Surrogate-model predictions

## P6/mmm YCu5(0001)/P4/mmm TiAl(101)
surrogate r2SCAN+rVV10 results
work of interfacial separation: 3.79 J/m²

## Pm-3m Ti3AlC(100) on Pnma Sb2Se3(100)
surrogate r2SCAN+rVV10 results
remark: this method failed a lab check: work of separation
work of interfacial separation: 2.07 J/m²

## Cmcm Sr3Sn2O7(100) on Fm-3m SrO(100)
surrogate r2SCAN+rVV10 results
work of interfacial separation: 0.63 J/m²

## P6_3/mmc Hf(0001)/P6_3/mmc Dy(0001)
surrogate r2SCAN+rVV10 results
work of interfacial separation: 3.01 J/m²

## P4/nmm CaHBr(001)/Cmc2_1 Bi2GeO5(110)
surrogate r2SCAN+rVV10 results
work of interfacial separation: 0.16 J/m²

## Pnma Cr3C2(001)/P6_3mc MoN(10-10)
surrogate r2SCAN+rVV10 results
work of interfacial separation: 5.44 J/m²

## Pb(001) on SrMoO4(112) (scheelite structure)
surrogate r2SCAN+rVV10 results
remark: this method failed a lab check: a work of adhesion's change between two substrates
work of separation (WoS): 0.4 J/m²

## P2_1/m Ta2Se3(10-1)/Fd-3m Si(100)
surrogate r2SCAN+rVV10 results
remark: this method failed a lab check: work of separation
work of interfacial separation: 0.94 J/m²